Calculated results with some random noise added

According to approximate DFT-HSE06, Te_{As}–Be_{Ga} in zinc-blende gallium monoarsenide has a binding energy (positive if they attract) (Be_Ga(-1) + Te_As(+1) → Be_Ga–Te_As(0)) of 0.03 eV. According to approximate DFT-r2SCAN, the scandium–vacancy pair moving on the indium sublattice in cubic indium sesquioxide (Ia3̄) (bixbyite, q = -3) has a migration barrier (in all three dimensions) of 2.21 eV. At the approximate DFT-HSE06 level, N on O's site next to interstitial Ga in β-Ga2O3 (C2/m) shows a transition level above valence band (+2/0) of 4.18 eV. At the approximate DFT-r2SCAN level, diffusion of interstitial silicon in tetragonal ordered In₀.₅Ga₀.₅As (P4̄m2) (ordered zinc-blende, q = +2) shows a migration barrier (within the (0 0 1) plane) of 0.76 eV. According to approximate DFT-HSE06, Al on Si's site next to Mg on Si's site in beta-Si3N4 (P63/m) has a transition level above valence band (-2/-3) of 2.82 eV. According to approximate DFT-HSE06, Mg_{Si}–Mg_{Si} in 4H-carborundum (P6₃mc) (remark: Mg_Si–Mg_Si can rearrange into a lower defect) has a transition level above valence band (0/-1) of 0.91 eV. At the approximate DFT-HSE06 level, Va_{O}–Al_{Mg} in B1 magnesium monoxide shows a transition level above valence band (+2/+1) of 3.44 eV. At the approximate DFT-HSE06 level, diffusion of interstitial fluorine in hexagonal zinc monoxide (P6₃mc) (wurtzite, q = -1) shows a migration barrier (within the (0 0 1) plane) of 0.73 eV. According to approximate DFT-HSE06, Mg on Al's site next to N on O's site in α-Al2O3 (R-3c) (remark: Mg_Al–N_O(+4) can rearrange into a lower defect; Mg_Al–N_O(+4) may not be converged; N_O(+4) may not be converged) has a binding energy (positive if they attract) (Fermi level at the valence band's top) of 1.85 eV. According to approximate DFT-HSE06, the carbon–vacancy pair moving on the silicon sublattice in cubic elemental silicon (Fd3̄m) (diamond-cubic, q = 0, unpaired electrons: 2) (remark: If the spin changes on the way, to 0 unpaired electrons, the barrier in r2SCAN could be as low as 2.46 eV; If the spin changes on the way, to 0 unpaired electrons, the barrier in HSE06 could be as low as 2.37 eV) has a migration barrier (in all three dimensions) of 2.57 eV. At the approximate DFT-r2SCAN level, the chromium–vacancy pair moving on the tantalum sublattice in cubic elemental tantalum (Im3̄m) (bcc) shows a migration barrier (in all three dimensions) of 1.29 eV. According to approximate DFT-r2SCAN, the silicon–vacancy pair moving on the yttrium sublattice in rhombohedral yttrium oxide fluoride (R3̄m) (rhombohedral, q = -2) has a migration barrier (within the (0 0 1) plane) of 3.07 eV. According to approximate DFT-r2SCAN, diffusion of interstitial bromine in rhombohedral lanthanum aluminum oxide (R3̄c) (rhombohedral, q = -1) has a migration barrier (in all three dimensions) of 1.26 eV. At the approximate DFT-HSE06 level, C on S's site next to Nb on Mo's site in 2H-MoS2 (P63/mmc) shows a binding energy (positive if they attract) (C_S(0) + Nb_Mo(-1) → C_S–Nb_Mo(-1)) of 0.23 eV. At the approximate DFT-HSE06 level, diffusion of interstitial sulfur in tetragonal tin(II) oxide (P4/nmm) (tetragonal, q = 0) shows a migration barrier (within the (0 0 1) plane) of 0.7 eV. At the approximate DFT-HSE06 level, In on Sn's site next to a vacancy of O in rutile SnO2 (P42/mnm) shows a binding energy (positive if they attract) (Fermi level at mid-gap) of 1.4 eV.